Estimates for ideal, clean interfaces

## LiCoO2 (10-14) on top of LaInO3 (100)
ML-r²SCAN+rVV10 results
interfacial work of separation: 1.28 J m⁻²

## Fd-3m ScNi2(100) on R-3c Ga2O3(10-11)
ML-r²SCAN+rVV10 results
remark: this method failed a lab check: work of separation
interfacial work of separation: 4.06 J m⁻²

## Fm-3m NiSi2(110) on F-43m AlP(100)
ML-r²SCAN+rVV10 results
remark: this method failed a lab check: work of separation
interfacial work of separation: 1.57 J m⁻²

## Co2Si (001) on top of K2PtS2 (001)
ML-r²SCAN+rVV10 results
remark: this method failed a lab check: work of separation
interfacial work of separation: 0.54 J m⁻²

## Ba2CaWO6 (101) on top of SnSe2 (0001)
ML-r²SCAN+rVV10 results
interfacial work of separation: 0.51 J m⁻²

## W2C (101) on top of YPt3 (110)
ML-r²SCAN+rVV10 results
interfacial work of separation: 4.68 J m⁻²

## NdTe (100) on top of MnPt (001)
ML-r²SCAN+rVV10 results
interfacial work of separation: 2.03 J m⁻²

## Fm-3m YB12(111) on P63mc CdBr2(0001) [4H polytype]
ML-r²SCAN+rVV10 results
remark: this method failed a lab check: work of separation
interfacial work of separation: 0.28 J m⁻²

## V (110) on top of Zr2Se (010)
ML-r²SCAN+rVV10 results
interfacial work of separation: 3.5 J m⁻²

## NbC (100) on top of CaI2 (0001)
ML-r²SCAN+rVV10 results
remark: this method failed a lab check: work of separation
interfacial work of separation: 0.35 J m⁻²

## NdB3O6 (10-1) on top of tetragonal PbTiO3 (100)
ML-r²SCAN+rVV10 results
interfacial work of separation: 1.19 J m⁻²

## Pd3B (001) on top of YGe (010)
ML-r²SCAN+rVV10 results
interfacial work of separation: 2.73 J m⁻²

## Ti (10-10) on top of CaAl4O7 (100)
ML-r²SCAN+rVV10 results
remark: this method failed a lab check: work of separation
interfacial work of separation: 1.88 J m⁻²

## Mg (10-11) on top of Ta (110)
ML-r²SCAN+rVV10 results
interfacial work of separation: 2.58 J m⁻²

## Pm-3m NiAl(110) on Fd-3m ZnGa2O4(100)
ML-r²SCAN+rVV10 results
remark: this method failed a lab check: work of separation
interfacial work of separation: 1.82 J m⁻²

## Nb (111) on top of BaNiF6 (11-20)
ML-r²SCAN+rVV10 results
remark: this method failed a lab check: work of separation
interfacial work of separation: 4.61 J m⁻²

## MoB2 (01-12) on top of Ti9Se2 (100)
ML-r²SCAN+rVV10 results
interfacial work of separation: 4.98 J m⁻²

## bcc W (100) on top of NaYS2 (10-11)
ML-r²SCAN+rVV10 results
remark: this method failed a lab check: work of separation
interfacial work of separation: 1.55 J m⁻²

## Nb3Sn (100) on top of Pd3S (001)
ML-r²SCAN+rVV10 results
interfacial work of separation: 3.86 J m⁻²

## Sb2S3 (101) on top of cubic ZnS (110)
ML-r²SCAN+rVV10 results
interfacial work of separation: 0.29 J m⁻²

## P63/mmc WB2(0001) on P-6m2 TaN(10-11)
ML-r²SCAN+rVV10 results
interfacial work of separation: 4.88 J m⁻²

## Pd (110) on top of LaPt2 (100)
ML-r²SCAN+rVV10 results
interfacial work of separation: 4.27 J m⁻²

## Ni3Sn4 (001) on top of SrMg (110)
ML-r²SCAN+rVV10 results
interfacial work of separation: 1.8 J m⁻²

## YTaO4 (010)/Sr (111) interface
ML-r²SCAN+rVV10 results
remark: this method failed a lab check: a work of adhesion's change between two substrates
interfacial work of separation: 0.87 J m⁻²

## IrGe (011) on top of SrMg2N2 (10-11)
ML-r²SCAN+rVV10 results
remark: this method failed a lab check: work of separation
interfacial work of separation: 1.71 J m⁻²

## ThTe (110) on top of Pd4Se (001)
ML-r²SCAN+rVV10 results
interfacial work of separation: 3.58 J m⁻²

## Pm-3m TiIr3(100) on P63/mmc Ta3AlC2(0001)
ML-r²SCAN+rVV10 results
interfacial work of separation: 6.85 J m⁻²

## NiSi (001) on top of SrGa4 (101)
ML-r²SCAN+rVV10 results
interfacial work of separation: 2.12 J m⁻²

## I4/mcm Ba3SiO5(112) on Fd-3m Lu2Sn2O7(110)
ML-r²SCAN+rVV10 results
interfacial work of separation: 1.19 J m⁻²

## AlAs (100) on top of BaB2Se6 (001)
ML-r²SCAN+rVV10 results
interfacial work of separation: 0.48 J m⁻²

## MgPd (110) on top of SrSn (001)
ML-r²SCAN+rVV10 results
interfacial work of separation: 1.38 J m⁻²

## NiSb (10-10) on top of NdBO3 (101)
ML-r²SCAN+rVV10 results
remark: this method failed a lab check: work of separation
interfacial work of separation: 0.37 J m⁻²